1. Cd2SnSiAs4 in I-4, Sn vacancy: ML-DFT-HSE06 (remark: further charges may be stable) transition level above valence band (+1/0) 0.52 eV
2. BaV2O6 in Ccce, bromine dopant on an oxygen site: ML-r²SCAN with HSE06 band edges (remark: further charges may be stable) transition level above valence band (+1/0) 2.56 eV
3. wurtzite-stannite Cu2ZnSiS4, aluminum dopant on a zinc site: ML-DD-RSH-CAM (remark: further charges may be stable) transition level above valence band (+1/0) 2.91 eV
4. BiI3 in R-3, tellurium dopant on an iodine site: ML-DFT-HSE06 (remark: further charges may be stable) transition level above valence band (+1/0) 0.81 eV
5. zinc blende MgTe, iodine dopant on a tellurium site: ML-DFT-HSE06 (remark: further charges may be stable) transition level above valence band (+1/0) 3.29 eV
6. Na6Si2PbO9 in Fm-3m, magnesium dopant on a sodium site: ML-r²SCAN with HSE06 band edges (remark: further charges may be stable) transition level above valence band (+1/0) 3.21 eV
7. CaSO4 in P3121, chlorine dopant on an oxygen site: ML-r²SCAN with HSE06 band edges (remark: further charges may be stable) transition level above valence band (+1/0) 3.77 eV
8. Al6In2P5Br10N13 in Cm, vacancy on the indium sublattice: ML-r²SCAN with HSE06 band edges (remark: further charges may be stable) transition level above valence band (+1/0) 0.47 eV
9. Sr2CaZr4BeO12 in P2, nitrogen dopant on an oxygen site: ML-r²SCAN with HSE06 band edges (remark: further charges may be stable) transition level above valence band (+1/0) 1.87 eV
10. SrZn2F6 in P-31m, F vacancy: ML-DFT-HSE06 (remark: further charges may be stable) transition level above valence band (+1/0) 5.52 eV
11. Au2(SeO3)2(SeO4) in Cmc21, hydrogen at an interstitial site: ML-DFT-HSE06 (remark: further charges may be stable) transition level above valence band (+1/0) 2.27 eV
12. CaMgSi in Pnma, Sc on Mg's site: ML-r²SCAN with HSE06 band edges (remark: further charges may be stable) transition level above valence band (+1/0) 0.27 eV
13. Cs2H6PbO6 in R-3, interstitial lead: ML-DFT-HSE06 (remark: further charges may be stable) transition level above valence band (+1/0) 3.00 eV
14. Mg7Hf(BO3)6 in R-3, Mn on Hf's site: ML-r²SCAN with HSE06 band edges (remark: further charges may be stable) transition level above valence band (+1/0) 0.79 eV
15. HgCdTe2 in Pna21, holmium dopant on a cadmium site: ML-DD-RSH-CAM (remark: further charges may be stable; 4f levels left out) transition level above valence band (+1/0) 1.03 eV
16. AgInSiTe4 in I-4, manganese dopant on an indium site: ML-r²SCAN+rVV10 with HSE06 band edges (remark: further charges may be stable) transition level above valence band (+1/0) 0.09 eV
17. Bi3InSn2Se8 in C2/m, promethium dopant on a tin site: ML-r²SCAN+rVV10 with HSE06 band edges (remark: further charges may be stable; 4f levels left out) transition level above valence band (+1/0) 0.63 eV
18. Ca2PtHfO6 in P21/c, platinum on the calcium site: ML-DD-RSH-CAM (remark: further charges may be stable) transition level above valence band (+1/0) 2.18 eV
19. CuGaTeS in Cc, cobalt dopant on a copper site: ML-r²SCAN with HSE06 band edges (remark: further charges may be stable) transition level above valence band (+1/0) 0.74 eV
20. SrLa2Al2O7 in I4/mmm, hafnium dopant on a lanthanum site: ML-DD-RSH-CAM (remark: further charges may be stable) transition level above valence band (+1/0) 5.47 eV
21. AgCuSb2Se4 in P-1, Sb on Se's site: ML-r²SCAN+rVV10 with HSE06 band edges (remark: further charges may be stable) transition level above valence band (+1/0) 0.19 eV
22. TeSe2 in R-3m, fluorine dopant on a tellurium site: ML-DFT-HSE06 (remark: further charges may be stable) transition level above valence band (+1/0) 0.35 eV
23. FeP4 in P21/c, selenium dopant on a phosphorus site: ML-r²SCAN with HSE06 band edges (remark: further charges may be stable) transition level above valence band (+1/0) 1.80 eV
24. AgGa2AsS2 in I-4m2, magnesium dopant on a gallium site: ML-r²SCAN+rVV10 with HSE06 band edges (remark: further charges may be stable) transition level above valence band (+1/0) 0.01 eV